Surrogate-model predictions

Formula  Space group  System  Theory  Remark  Result
hexagonal BN  -  Mo-F pair (Mo(B)–F(N))  ML-predicted HSE06  shallow levels aren't counted  (-/2-) defect level above the top of the valence band 5.36 eV
β-N4Si3  #176  interstitial vanadium complexed with a Ge dopant on a Si site  ML-HSE06  -  pair binding energy for Ge(Si) (q = -2) + vanadium(i) (q = 0) → (Ge(Si)-vanadium(i)) (q = -2) (isolated defects minus complex) 1.15 eV
Si  -  Nb diffusing interstitially, +1 charge state  ML-predicted r2SCAN  -  migration barrier 2.05 eV
alpha-Al2O3  #167  Mo-Mg pair (Mo(Al)–Mg(Al))  estimated HSE06  -  pair binding energy for Mg(Al) (q = -1) + Mo(Al) (q = +1) → (Mg(Al)-Mo(Al)) (q = 0) (isolated defects minus complex) 0.53 eV
tetragonal SrTiO3  I4/mcm  S on O's site next to interstitial Cu  ML-HSE06  -  pair binding energy for neutral pair from neutral constituents (isolated defects minus complex) 0.22 eV
baddeleyite (O2Zr)  -  Sc-Be pair (Sc(Zr)–Be(Zr))  ML-HSE06  -  pair binding energy for Fermi level at the host's own trapped hole's level (isolated defects minus complex) 0.71 eV
OZn  -  Zn-H pair (Zn(i)–H(i))  surrogate HSE06  -  pair binding energy for H(i) (q = +1) + Zn(i) (q = +2) → (H(i)-Zn(i)) (q = +3) (isolated defects minus complex) -0.88 eV
wurtzite GaN  P63mc  O on N's site next to W on Ga's site  ML-predicted HSE06  -  pair binding energy for O(N) (q = +1) + W(Ga) (q = +3) → (O(N)-W(Ga)) (q = +4) (isolated defects minus complex) -2.09 eV
4H-CSi  -  vacancy-mediated Lu diffusion on the Si sublattice, -1 charge state  estimated r2SCAN  -  migration barrier 4.32 eV
TeZn  -  W diffusing interstitially, +3 charge state  surrogate r2SCAN  -  migration barrier 1.38 eV
Ge  -  O diffusing interstitially, -2 charge state  ML-r2SCAN  -  migration barrier 1.27 eV
2H-WSe2  P63/mmc  interstitial Mn next to interstitial N  ML-estimated HSE06  shallow levels aren't counted  (2+/+) defect level above the top of the valence band 0.79 eV
α-quartz O2Si  -  vacancy-N pair (V(Si)–N(O))  estimated HSE06  -  pair binding energy for N(O) (q = -1) + V(Si) (q = -2) → (N(O)-V(Si)) (q = -3) (isolated defects minus complex) 1.03 eV
bixbyite O3Sc2  -  Br diffusing interstitially, -1 charge state  surrogate HSE06  -  migration barrier 1.64 eV
rutile O2Sn  #136  N-Cr pair (N(i)–Cr(i))  estimated HSE06  -  pair binding energy for neutral pair from neutral constituents (isolated defects minus complex) 1.9 eV
monoclinic HfO2  P21/c  Na on Hf's site next to interstitial Ni  ML-estimated HSE06  shallow levels aren't counted  (2+/+) defect level above the top of the valence band 0.9 eV
wurtzite BeO  -  vacancy-mediated Zr diffusion on the Be sublattice, neutral  estimated HSE06  -  migration barrier 2.49 eV
anatase O2Ti  #141  Mo-Mn pair (Mo(Ti)–Mn(Ti))  ML-HSE06  shallow levels aren't counted  (3+/2+) defect level above the top of the valence band 1.14 eV
zinc-blende SZn  -  K-Na pair (K(i)–Na(Zn))  estimated HSE06  -  pair binding energy for Fermi level in the middle of the gap (isolated defects minus complex) 0.7 eV
Au  -  vacancy-mediated Mo diffusion on the Au sublattice  ML-predicted r2SCAN  -  migration barrier 1.1 eV
2H-MoS2  P63/mmc  Ga on Mo's site next to K on Mo's site  ML-estimated HSE06  shallow levels aren't counted  (0/-) defect level above the top of the valence band 0.35 eV
beta-Ga2O3  C2/m  C on O's site next to W on Ga's site  ML-HSE06  shallow levels aren't counted  (0/-) defect level above the top of the valence band 3.72 eV
MgO  -  H-Sr pair (H(i)–Sr(Mg))  estimated HSE06  -  pair binding energy for neutral pair from neutral constituents (isolated defects minus complex) 0.11 eV
C  Fd-3m  interstitial Mn next to interstitial Mn  ML-HSE06  shallow levels aren't counted  (2+/+) defect level above the top of the valence band 2.63 eV
hexagonal GeO2  -  K-Sc pair (K(i)–Sc(Ge))  surrogate HSE06  shallow levels aren't counted  (0/2-) defect level above the top of the valence band 5.45 eV
AsGa  -  Ga-Mg pair (Ga(i)–Mg(Ga))  estimated HSE06  shallow levels aren't counted  (2+/0) defect level above the top of the valence band 0.89 eV
GaInO4Zn  #10  Nb-Ca pair (Nb(Zn)–Ca(In)), chemically ordered alloy  estimated HSE06  -  pair binding energy for Ca(In) (q = -1) + Nb(Zn) (q = +2) → (Ca(In)-Nb(Zn)) (q = +1) (isolated defects minus complex) 0.7 eV
hexagonal La2O3  #164  vacancy-Sn pair (V(La)–Sn(La))  ML-predicted HSE06  shallow levels aren't counted  (2-/4-) defect level above the top of the valence band 3.95 eV
rhombohedral FOY  -  Ti diffusing interstitially, neutral  ML-predicted r2SCAN  -  migration barrier 1.51 eV
AlN  -  Te-Hf pair (Te(N)–Hf(Al))  ML-HSE06  -  pair binding energy for Hf(Al) (q = 0) + Te(N) (q = 0) → (Hf(Al)-Te(N)) (q = 0) (isolated defects minus complex) 1.47 eV
ordered zinc-blende GeSi  -  Fe diffusing interstitially, +3 charge state  ML-r2SCAN  -  migration barrier 0.91 eV
bixbyite In2O3  #206  K-Al pair (K(In)–Al(In))  ML-predicted HSE06  -  pair binding energy for Al(In) (q = +1) + K(In) (q = +1) → (Al(In)-K(In)) (q = +2) (isolated defects minus complex) 0.78 eV